Surrogate-model predictions

We ran estimated HSE06 on the nearest-neighbour configuration of the O vacancy and interstitial C in rutile TiO2 (remark: shallow levels aren't counted) and found that its +6/+4 level below the conduction band minimum is 1.47 eV.